Estimated by a model fitted to DFT

ZrO2 in P21/c, interstitial Si diffusion, monoclinic, charge -2 / ML-estimated r2SCAN / diffusion barrier: 1.92 eV